Crystal & Space group & Functional & Binding energy per atom relative to free atoms (SOC included) [eV/atom] \\
\hline
ErBi2O4Ti & P4/mmm & ML-r²SCAN & 5.37 \\
Mo2RhCu & Pmm2 & ML-r²SCAN & 5.16 \\
RhNi5B4 & C2/m & ML-r²SCAN & 5.54 \\
Pd2Au3Cd8 & P2/m & ML-r²SCAN & 2.39 \\
MgMoRh14 & P4/mmm & ML-r²SCAN & 5.16 \\
Tl2MnSbO6 & P1 & ML-r²SCAN & 3.90 \\
ordered LaAs0.25P1.75Rh2 & P6mm & ML-r²SCAN & 5.39 \\
RbTaSe2 & P-6m2 & ML-r2SCAN+rVV10 & 4.54 \\
TaPtGa & P6_3/mmc & ML-r²SCAN & 5.74 \\
NbMnPt2 & I4/mmm & ML-r²SCAN & 5.68 \\
Ta3O7 & C2/m & ML-r²SCAN & 7.23 \\
Hf4AuSi & P4/mcc & ML-r²SCAN & 5.98 \\
Nb14RuPd & Cmmm & ML-r²SCAN & 6.27 \\
MgMnZrTe4 & Imma & ML-r²SCAN & 3.52 \\
Al4ScSn3O12 & Im-3m & ML-r²SCAN & 5.67 \\
Rh4CuGa5 & P4/mmm & ML-r²SCAN & 4.47 \\